Approximate values from a learned model

crystal	theory	remark	ΦBn [eV]
SnP3/Si (111) metal-semiconductor junction, with segregated Pt	ML-r²SCAN with HSE06 band edges	this method failed a lab check	0.4
ZrCr2/6H-SiC (000-1) metal-semiconductor junction	ML-r²SCAN with HSE06 band edges	this method failed a lab check	1.5
Rh2Sn/α-Ga2O3 (0001) metal-semiconductor junction	ML-r²SCAN with HSE06 band edges	this method failed a lab check	1.6
ScNi2 on AlGaSb2(110)	ML-r²SCAN with HSE06 band edges	this method failed a lab check	0.3
Zr2Ga/Ge (110) metal-semiconductor junction	ML-r²SCAN with HSE06 band edges	this method failed a lab check	0.5
Mo2B/CdSe (000-1) metal-semiconductor junction	ML-r²SCAN with HSE06 band edges	this method failed a lab check	0.2
RhSn2/F-terminated diamond (111) metal-semiconductor junction	ML-r²SCAN with HSE06 band edges	this method failed a lab check	0.8
Au2Bi/Ga2AsP (110) metal-semiconductor junction	ML-r²SCAN with HSE06 band edges	this method failed a lab check	1.3